Estimated by a model fitted to DFT

{"compound": "Pt3Sn(111) on HfO2(001) (tetragonal zirconia structure)", "method": "ML-r2SCAN+rVV10", "remark": "this method failed a lab check: a work of adhesion's change between two substrates", "work of separation [J/m2]": 0.93}
{"compound": "P6/mmm TaB2(10-11) on P42/mnm TaO2(110)", "method": "ML-r2SCAN+rVV10", "work of separation [J/m2]": 1.4}
{"compound": "Im-3m Cs(100) on Pnma Fe3C(110)", "method": "ML-r2SCAN+rVV10", "work of separation [J/m2]": 0.63}
{"compound": "Na(110) covered by Pd3Sn(111)", "method": "ML-r2SCAN+rVV10", "work of separation [J/m2]": 1.47}
{"compound": "Pd2B(101) covered by PdHg(101)", "method": "ML-r2SCAN+rVV10", "work of separation [J/m2]": 2.47}
{"compound": "CdO(100) covered by CoPt(001)", "method": "ML-r2SCAN+rVV10", "remark": "this method failed a lab check: work of separation", "work of separation [J/m2]": 1.74}
{"compound": "RbF(100) covered by Pt3Si(110)", "method": "ML-r2SCAN+rVV10", "remark": "this method failed a lab check: work of separation", "work of separation [J/m2]": 0.47}
{"compound": "Ag2SiS3(001) covered by TbAs(100)", "method": "ML-r2SCAN+rVV10", "remark": "this method failed a lab check: work of separation", "work of separation [J/m2]": 0.72}